{"compound": "fluorite-type praseodymium dihydride", "system": "(111) face", "method": "ML-DFT (r2SCAN)", "vacuum work function [eV]": 2.6}
{"compound": "Mn₈Cu₃SiNi₃Ge", "space_group": "P4mm", "system": "(102) face", "method": "ML-DFT (r2SCAN)", "vacuum work function [eV]": 4.3}
{"compound": "Fe₂Te₃ (iron(III) telluride)", "space_group": "C2/m", "system": "(001) face", "method": "ML-rev-vdW-DF2", "vacuum work function [eV]": 4.9}
{"compound": "LaCo₂Al₂ intermetallic", "space_group": "P4/nmm", "system": "(111) face", "method": "ML-DFT (r2SCAN)", "vacuum work function [eV]": 3.6}
{"compound": "hafnium niobium thallium carbide Hf₅Nb₁₀Tl₂C₁₂", "space_group": "Pm", "system": "(001) face", "method": "ML-DFT (r2SCAN)", "vacuum work function [eV]": 4.1}
{"compound": "Zr₅Ge₃Si", "space_group": "P6₃/mcm", "system": "(101̄2) face", "method": "ML-DFT (r2SCAN)", "vacuum work function [eV]": 3.7}
{"compound": "BaSrRhAs", "space_group": "Amm2", "system": "(010) surface", "method": "ML-DFT (r2SCAN)", "vacuum work function [eV]": 2.0}
{"compound": "thallium oxide Tl₃O₄", "space_group": "Fd3̄m", "system": "(311) face", "method": "ML-r2SCAN+rVV10", "vacuum work function [eV]": 5.2}
{"compound": "C2AgGe", "space_group": "R-3m", "system": "(10-14) surface", "method": "ML-DFT (r2SCAN)", "vacuum work function [eV]": 4.5}
{"compound": "lanthanum nickel boride LaNiB", "space_group": "Pbca", "system": "(100) face", "method": "ML-DFT-PBEsol", "vacuum work function [eV]": 2.7}
{"compound": "Zr3PdOs2B3", "space_group": "Pm", "system": "(121) surface", "method": "ML-DFT (r2SCAN)", "vacuum work function [eV]": 4.2}
{"compound": "neodymium gallium bismuth chloride Nd₅Ga₂Bi₃Cl₅", "space_group": "P1̄", "system": "(111) face", "method": "ML-r2SCAN+rVV10", "vacuum work function [eV]": 3.4}